Machine-learning estimates, not calculations

| Crystal | Theory | Remark | Work of separation [J/m²] |
|---|---|---|---|
| hexagonal LiPd (10-11)/tetragonal AgAlS2 (103) stack | estimated r2SCAN+rVV10 | this method failed a lab check: work of separation | 1.79 |
| cubic Cs2TeBr6 (100)/hexagonal ZnO (11-20) stack | estimated r2SCAN+rVV10 | - | 0.29 |
| tetragonal Mo3B2 (100)/cubic CdTe (110) stack | estimated r2SCAN+rVV10 | this method failed a lab check: work of separation | 1.68 |
| cubic Ir3Ge7 (110)/rhombohedral RbIO3 (11-20) stack | estimated r2SCAN+rVV10 | this method failed a lab check: work of separation | 0.9 |
| body-centered cubic Ag3PO4 (110)/SiC (100) [F-43m] stack | estimated r2SCAN+rVV10 | - | 3.57 |
| rutile-type RuO2 (101)/orthorhombic InBr (010) stack | estimated r2SCAN+rVV10 | this method failed a lab check: work of separation | 0.97 |
| tetragonal Hf3Si2 (110)/orthorhombic LaFeO3 (110) stack | estimated r2SCAN+rVV10 | this method failed a lab check: work of separation | 2.98 |
| Pm-3m LaMg(100) on Fm-3m Pt(111) | estimated r2SCAN+rVV10 | - | 4.43 |
| B2 YbIn (111)/half-Heusler YPtSb (110) stack | estimated r2SCAN+rVV10 | this method failed a lab check: work of separation | 1.92 |
| I4/m Nb5Se4(110) on Im-3m Ta(110) | estimated r2SCAN+rVV10 | - | 2.86 |
| hexagonal Mg (0001)/body-centered cubic Mo (100) stack | estimated r2SCAN+rVV10 | - | 2.68 |
| Pd (111) coating on Na2O (110) | estimated r2SCAN+rVV10 | this method failed a lab check: a work of adhesion's change between two substrates | 1.24 |
| cubic AuZn (111)/cubic BaF2 (111) stack | estimated r2SCAN+rVV10 | this method failed a lab check: work of separation | 0.86 |
| hexagonal NbAu2 (11-20)/NaCl-type ThP (100) stack | estimated r2SCAN+rVV10 | - | 2.57 |
| cubic YSe (100)/rhombohedral NiS (02-21) stack | estimated r2SCAN+rVV10 | - | 2.12 |
| tetragonal Ti4O5 (001)/rhombohedral AgInO2 (01-12) stack | estimated r2SCAN+rVV10 | this method failed a lab check: work of separation | 1.89 |
| cubic La (111)/CuAu-type NbIr (110) stack | estimated r2SCAN+rVV10 | - | 3.19 |
| hexagonal NbAu2 (11-20)/monoclinic Pt3Si (10-1) stack | estimated r2SCAN+rVV10 | - | 3.41 |
| fcc Cu (110)/cubic TbNiSb (110) stack | estimated r2SCAN+rVV10 | this method failed a lab check: work of separation | 2.54 |
| Fd-3m Bi2Ir2O7(111) on Imm2 Cu2GeTe3(101) | estimated r2SCAN+rVV10 | - | 1.46 |
| Fm-3m LaH2(111) on Fm-3m YSe(100) | estimated r2SCAN+rVV10 | - | 0.91 |
| tetragonal MgSiAs2 (100)/zircon-type ThSiO4 (110) stack | estimated r2SCAN+rVV10 | - | 1.2 |
| Fm-3m Cu(111) on Pm-3m TiRe(100) | estimated r2SCAN+rVV10 | - | 3.96 |
| orthorhombic ZrPtGe (101)/monoclinic YTaO4 (010) stack | estimated r2SCAN+rVV10 | this method failed a lab check: work of separation | 1.08 |
| Li (110) coating on Sr-terminated SrZrO3 (010) | estimated r2SCAN+rVV10 | this method failed a lab check: a work of adhesion's change between two substrates | 0.92 |
| R-3m Ti5Al2C3(0001) on Fm-3m Rh2P(110) | estimated r2SCAN+rVV10 | - | 4.53 |
| Ir (001) coating on CoSi (001) | estimated r2SCAN+rVV10 | this method has passed no lab check, and failed one on pairs that react | 4.66 |
| TiSi2 (010) [Fddd]/tetragonal NbTe4 (111) stack | estimated r2SCAN+rVV10 | - | 1.54 |
| tetragonal Cu2ZnSnSe4 (100)/monoclinic BiVO4 (010) stack | estimated r2SCAN+rVV10 | - | 0.33 |
| tetragonal Mo2N (100)/trigonal TiTe2 (0001) stack | estimated r2SCAN+rVV10 | - | 1.13 |
| Ga (010) coating on SnO2 (101) | estimated r2SCAN+rVV10 | this method failed a lab check: a work of adhesion's change between two substrates | 2.03 |
| CuAu (101) coating on PbO (001) | estimated r2SCAN+rVV10 | this method failed a lab check: a work of adhesion's change between two substrates | 0.77 |